# Values estimated by a neural network for possibly hypothetical materials

According to ML-r2SCAN with HSE06 band edges, Al-site Si (Si_Al) in sodalite-type tetracalcium trialuminate (in the growth that favours it most) (remark: further charges may be stable) has a formation energy with Fermi level in mid gap of -1.24 eV. At the ML-HSE level, the (010) triclinic Mg3FeInN4 surface (space group #2) (from the bulk band edges) shows an ionization potential of 4.63 eV. According to ML-HSE, tetragonal CsCeTa2O7 (space group #123) has a predicted band gap of 2.40 eV. According to ML-RPBE, the (3-2-12) rhombohedral AgPd2Te6 surface (space group #148) has an adsorption energy of S by RPBE of 0.50 eV. According to ML-r²SCAN, a-Si-Al-O-N (cation ratio Si:Al = 57:43, N/(N+O) = 0.4) (remark: a learned potential made the glass) has a formation energy of -2.18 eV/atom. At the ML-r2SCAN+rVV10 level, a-Ga–Ge–Se–S (46 at.% Ga, 6 at.% Ge, 19 at.% Se and 29 at.% S) (remark: a learned potential made the glass) shows a density of 4.32 g/cm³. At the ML-r2SCAN+rVV10 level, the (102) tetragonal Mg5Ag2Sb4 surface (space group #121) shows a surface energy of 0.59 J/m². According to ML-r2SCAN+rVV10, monoclinic PbHfCl6 (space group #5) has a predicted band gap of 4.09 eV. According to ML-r²SCAN, orthorhombic MnZn (space group #74) has a predicted band gap of 0.00 eV. At the ML-r²SCAN level, Sb2SiO5 (space group Pnna) shows a predicted band gap of 3.32 eV. According to ML-r²SCAN, an amorphous SiO2/HfO2 gate stack with 75% Sn–25% Pr oxide dipole layer (remark: a learned potential made the glass; this method failed a lab check; the HfO2 is largely crystalline) has a threshold shift of -0.182 V. According to ML-GW (G0W0@r2SCAN), SrNiC2 (space group P41) has a predicted band gap of 0.78 eV. According to ML-r2SCAN+rVV10, the (100) surface of AuAlSe2 (space group Ibam) has a surface energy of 0.29 J/m². According to ML-HSE06 on a learned potential's paths, Pt migration by the vacancy mechanism in Li2B2PtS6 (space group I-4m2) (charge: 1, path: the easiest) has a migration barrier of 1.88 eV. At the ML-r2SCAN+rVV10 level, tetragonal AgInSi2P4 (space group #82) shows a bulk modulus of 90 GPa. At the ML model of a dielectric-dependent hybrid with spin–orbit coupling level, PbHfO3/PbZr0.75Ti0.25O3 on Ba0.5Sr0.5TiO3(001) (remark: this method failed a lab check) shows an electron barrier from the first layer into the second of 0.18 eV. According to ML-r2SCAN+rVV10, tetragonal BaNiOTe (space group #82) has a bulk modulus of 52 GPa. At the ML-r2SCAN+rVV10 level, tetragonal Sr8P5Cl (space group #82) shows a formation energy of -1.51 eV per atom. According to ML-r2SCAN+rVV10 with HSE06 band edges, Si-site Al (Al_Si) in tetragonal AgCuCdSiTe4 (space group #82) (remark: further charges may be stable) has a transition level above valence band (0/-1) of 0.03 eV. According to ML-r2SCAN and r2SCAN+rVV10, Mg2Cd3TeS4 (space group I-4m2) has a static dielectric constant of 8.3. According to ML-r²SCAN, the a-HfO2/largely disordered Pt3Ba interface (remark: a learned potential made the glass) has a unrelaxed work of separation of 2.25 J/m². According to ML-r2SCAN+rVV10 with HSE06 band edges, Mo(111)/single-layer SnS2 (remark: this method failed a lab check) has an electron barrier of 0.77 eV. According to an ML model of a learned potential, amorphous Ge29As5Se66 has a density of 3.96 g/cm³. According to ML-r²SCAN, a neutral Si-site vacancy (V_Si) in monoclinic Si15C17 (space group #6) (Si-rich) has a formation energy of 3.55 eV. According to ML-r2SCAN on a learned potential's paths, Li vacancy hopping in monoclinic Li2Bi2(SeO3)3F2 (space group #8) (ion charge: 1, path: the easiest) has a migration barrier of 0.76 eV. At the ML-r²SCAN level, CuAlTeS (space group I212121) shows a hole mass of 0.80 m_e. At the ML-r²SCAN level, Zn and V on each other's sites in Zn3V2O8 (space group Cmce) (charge: 0) shows an energy to exchange two nearby atoms of 3.50 eV. At the ML-BEEF-vdW, on RPBE's structures level, the (210) cubic Ti8CN5 surface (space group #225) shows an adsorption energy of H by BEEF-vdW of -0.91 eV. According to ML-r²SCAN, Sr2Ac2GeSe2S (space group P-42m) has a bulk modulus of 52 GPa. At the ML-HSE level, Ba-site K (K_Ba) in tetragonal BaSrAg2Te2F2 (space group #99) (remark: further charges may be stable) shows a transition level above valence band (0/-1) of 0.03 eV. At the ML-r2SCAN+rVV10 level, orthorhombic SrCdCuTe2Se (space group #63) (remark: without LO-TO splitting) shows a highest zone-center phonon frequency of 203 cm⁻¹. According to ML-r2SCAN+rVV10 with HSE06 band edges, the PtCoO2(01-12)/MgS(100) contact (remark: this method failed a lab check) has an electron barrier of 2.13 eV.